Estimates, from a fitted model

For each compound: ML-estimated energy gap [eV]; ML-estimated volume per atom [Å³]; ML-estimated thermal conductivity [W/mK]; ML-estimated polycrystalline Young's modulus [GPa]; ML-estimated fusion temperature [K]
Zr4Se3S4 (C2/m, #12): 1.28, 23, 5.7, 64, 1700
In0.02Ga0.98As: 1.38, 23, 21.7, 109, 1400
GeCl2: 4.09, 26, 1.57, 22.8, 420
CsAl0.4In1.6AgSe4: 1.81, 31, 0.422, 30.0, 1100
BaTa2P1.96As0.04O11 (R-3m, #166): 4.02, 14.4, 2.74, 133, 1700
Er3Mg0.5Si0.4Ge0.6S7: 2.63, 21, 1.10, 87, 1500
vanadium chromium cobalt oxide VCr2CoO6: 1.51, 10.0, 4.72, 206, 1900
Ba2S2Pd3: 1.79, 23, 2.42, 69, 1400
Cd0.9Zn0.1Se: 1.78, 27, 3.72, 45.2, 1400
Os(GeP)3: 1.27, 17.3, 6.9, 199, 1300
Na5Mg2FeI4O16: 2.70, 14.2, 1.33, 63, 890
Li3Sm3Gd2Fe3F24: 3.98, 12.8, 1.62, 78, 1200
Dy(ScSe2)3: 1.12, 24, 1.35, 85, 1700
P0.1As0.9SeI: 1.82, 31, 0.92, 23.0, 550
SrCa0.8Ba0.2C2O6: 6.63, 12.7, 1.28, 76, 1300
In0.1Ga0.7As0.9P0.3: 1.23, 22, 2.48, 92, 1100
calcium zirconium iron oxide CaZr2FeO6 (P42/nmc, #137): 2.18, 12.0, 2.71, 195, 2100
Sc2V4O13: 2.90, 15.4, 4.55, 66, 1400
Al0.1Er0.9AgTe2 (P-421m): 1.20, 29, 0.74, 56, 1300
lutetium sodium tin oxide LuNa3Sn2O7: 4.03, 12.9, 2.17, 136, 1700
Cu0.78Cr0.1Al0.9Se2: 1.93, 22, 2.29, 65, 1300
B0.999In0.001: 2.05, 7.6, 65, 473, 2300
Na3BiC3O9 (Ama2): 3.69, 12.5, 1.18, 57, 950
In2GeS3: 1.59, 23, 1.23, 46.9, 970